Q: What does ML-DFT-HSE06 give for praseodymium orthotantalate (space group I41/amd, tetragonal) (remark: 4f levels left out)?
A: The predicted electronic band gap is 6.12 eV.

Task: estimate the ML-DFT-HSE06 result for Ca2LaSiN (space group P4/mmm).
Answer: predicted electronic band gap 0.00 eV

Task: estimate the ML-DD-RSH-CAM with spin-orbit coupling result for Li2BaO2 (space group P-3m1).
Answer: predicted electronic band gap 6.16 eV

Q: What does ML-DFT-HSE06 give for La2Nd4Mn2Mo2O19 (space group Cmm2, orthorhombic) (remark: 4f levels left out)?
A: The predicted electronic band gap is 2.68 eV.

Q: What does ML-DFT-HSE06 give for TlLaSiS4 (space group P21)?
A: The predicted electronic band gap is 3.33 eV.

Task: estimate the ML-DFT-HSE06 result for Ra2MgMoO6 (space group Fm-3m, cubic).
Answer: predicted electronic band gap 3.47 eV

Q: What does ML-DFT-HSE06 give for C12H14F2Te6Ru (space group C2/c)?
A: The predicted electronic band gap is 1.64 eV.

Q: What does ML-DFT-HSE06 give for Ba3GeBi4Se12 (space group P-1, triclinic)?
A: The predicted electronic band gap is 1.42 eV.

Q: What does ML-DFT-HSE06 give for Th3Sn13GeO28 (space group I-42d, tetragonal)?
A: The predicted electronic band gap is 2.28 eV.

Q: What does ML-DFT-HSE06 give for Sr2SiO4 (space group P21/m)?
A: The predicted electronic band gap is 5.94 eV.

Task: estimate the ML-DFT-HSE06 result for BiPa2S6 (space group C2/m, monoclinic).
Answer: predicted electronic band gap 0.20 eV

Task: estimate the ML-DFT-HSE06 result for RbCoPuS3 (space group Cmcm, orthorhombic).
Answer: predicted electronic band gap 1.01 eV